# Predictions of a model fitted to DFT for materials that may not exist (not simulated directly)

crystal, symmetry, method, no(589 nm)
GdSiBO5, #152, ML-r²SCAN shifted to the HSE06 gap, 1.72
LiBeScCl6, #163, ML-r²SCAN+rVV10 shifted to the HSE06 gap, 1.82
gillespite-type BaCrSi4O10, -, ML-r²SCAN+U shifted to the HSE06 gap, 1.62
NiTi4(PO4)6, R-3, ML-r²SCAN+U shifted to the HSE06 gap, 1.89
Ge8SN8O3, #164, ML-r²SCAN shifted to the HSE06 gap, 2.09
BaZn2N2, I4/mcm, ML-r²SCAN shifted to the HSE06 gap, 2.82
Ca4BiAsO, #107, ML-r²SCAN shifted to the HSE06 gap, 3.25
apatite-type Ba5V3O12F, -, ML-r²SCAN+U shifted to the HSE06 gap, 1.89
Rb2PtMnCl6, #129, ML-r²SCAN+U+rVV10 shifted to the HSE06 gap, 1.98
RbCaP3O9, #188, ML-r²SCAN shifted to the HSE06 gap, 1.54
BiGaO3, #161, ML-r²SCAN shifted to the HSE06 gap, 2.41
AgAl2PSe2, I-4m2, ML-r²SCAN shifted to the HSE06 gap, 2.70
Cs2Pb(SeO3)2, #166, ML-r²SCAN shifted to the HSE06 gap, 1.94
AgZrNH2S2, #122, ML-r²SCAN shifted to the HSE06 gap, 2.71
Cs2NaPtH6, #164, ML-r²SCAN shifted to the HSE06 gap with spin–orbit coupling, 1.78
Ra3Y2O5S, #123, ML-r²SCAN shifted to the HSE06 gap, 2.08
LiSr3PdO6, P-6, ML-r²SCAN shifted to the HSE06 gap, 1.64
Rb3Bi3USe8, #166, ML-r²SCAN+rVV10 shifted to the HSE06 gap, 2.84
LiK3U3S8, R-3m, ML-r²SCAN+rVV10 shifted to the HSE06 gap, 2.59
BaRhAsO6, #149, ML-r²SCAN shifted to the HSE06 gap, 2.21
Rb3Ru2Cl9, #194, ML-r²SCAN+rVV10 shifted to the HSE06 gap, 2.00
NaPbIO6, P312, ML-r²SCAN shifted to the HSE06 gap, 2.03
InN(TaN4), #85, ML-r²SCAN+U+rVV10 shifted to the HSE06 gap, 2.54
NaPd2F6, #102, ML-r²SCAN+U shifted to the HSE06 gap, 2.56
MgSnO3 (magnesium metastannate), #148, ML-r²SCAN shifted to the HSE06 gap, 1.89
LiInCl4, #112, ML-r²SCAN+rVV10 shifted to the HSE06 gap, 1.71
Ga3NpCl6, #148, ML-r²SCAN+rVV10 shifted to the HSE06 gap, 2.05
Cs3La3PaS8, #166, ML-r²SCAN+rVV10 shifted to the HSE06 gap, 2.19
AlCr3(NdO3)4, #155, ML-r²SCAN+U shifted to the HSE06 gap, 2.15
V2Co2InSb, I-42d, ML-r²SCAN shifted to the HSE06 gap, 5.82
Gd2Si2O7 (gadolinium pyrosilicate), #92, ML-r²SCAN shifted to the HSE06 gap, 1.77
Rb2TlBr5, #107, ML-r²SCAN+rVV10 shifted to the HSE06 gap, 2.09